formula, space group, case, method, remark, result
Hf2VGe6, C222, -, ML-r2SCAN, -, permittivity at 633 nm (ε1) 6.4
a-Si₀.₆₂Al₀.₂₆B₀.₁₂Ox, -, -, ML-r²SCAN with HSE06's shift, a learned potential made the glass; this method failed a lab check, refractive index at 633 nm 1.494
Cs3KPd2RhF11, P321, -, ML-r²SCAN shifted to the HSE06 gap, -, onset of direct absorption at 1 per μm 3.48 eV
BaErCuS₃, "Cmcm, #63", (011)-oriented surface, ML-r2SCAN, 4f levels left out, predicted gap at face 0.90 eV
HfMg, "Pnma, #62", -, ML-r2SCAN, -, magnetic moment 0.000 μB per atom
SrBr6Ag2, P4/mmm, -, ML-r2SCAN, -, absorption of a small sphere in water (400 to 700 nm) 15.7 μm²/μm³
CoScTeO₆, "P4₂nm, #102", -, ML-r²SCAN+U, -, elastic constant (C33) 452 GPa
La₆Bi₂AsSe₃, "C2/m, #12", -, ML-r²SCAN+rVV10, -, resistivity times mean free path along best axis 26.6 ×10⁻¹⁶ Ω m²